# Output of a DFT surrogate for known or invented materials (not simulated directly)

With ML-r²SCAN with HSE06 band edges, we obtain for the Zr2Ga/GaN(10-10) contact (remark: this method failed a lab check) a Schottky barrier Φn of 0.73 eV.